Estimated by a model fitted to DFT

ML-estimated HSE06 gives vacancy-assisted diffusion of substitutional chlorine on oxygen sites in zircon-type ZrSiO4 (+3 charge state) a migration barrier of 2.76 eV.
ML-r²SCAN predicts that vacancy-assisted diffusion of substitutional cadmium on germanium sites in rutile GeO2 (-6 charge state) has a migration barrier of 2.48 eV.
ML-estimated r²SCAN gives Au_i migration in zinc-blende ZnTe (-1 charge state) a migration barrier of 0.72 eV.
ML-predicted r²SCAN gives vacancy-assisted diffusion of substitutional germanium on carbon sites in rock-salt TiC a migration barrier of 4.9 eV.
surrogate r²SCAN predicts that Au_i migration in zinc-blende AlAs (-1 charge state) has a migration barrier of 0.8 eV.
ML-r²SCAN predicts that Pd migration by the interstitial mechanism in SnO (space group P4/nmm) (tetragonal, charge 0) has a migration barrier of 0.71 eV.
ML-predicted r²SCAN predicts that Li_i migration in bulk 2H-WS2 (+1 charge state) has a migration barrier of 0.6 eV.
ML-predicted HSE06 gives Sb_i migration in β-Si3N4 (neutral) a migration barrier of 0.21 eV.
ML-r²SCAN predicts that Ti_i migration in zinc-blende GaSb (+2 charge state) has a migration barrier of 1.25 eV.
surrogate r²SCAN gives Te migration by the vacancy mechanism in HfSiO4 (space group I41/amd) (zircon-type, on O's site, paired with a vacancy of O, charge +2) a migration barrier of 3.43 eV.
ML-HSE06 predicts that Au_i migration in 3C-SiC (-1 charge state) has a migration barrier of 1.88 eV.
surrogate r²SCAN predicts that C_i migration in rutile SnO2 (neutral) has a migration barrier of 1.65 eV.
estimated HSE06 gives In_i migration in garnet Y3Al5O12 (+3 charge state) a migration barrier of 1.06 eV.
estimated HSE06 predicts that Ni_i migration in diamond-cubic C (+2 charge state) has a migration barrier of 1.05 eV.
estimated r²SCAN gives vacancy-assisted diffusion of substitutional barium on cobalt sites in hcp Co a migration barrier of 1.61 eV.
surrogate r²SCAN gives vacancy-assisted diffusion of substitutional manganese on gallium sites in wurtzite GaN (-4 charge state) a migration barrier of 2.1 eV.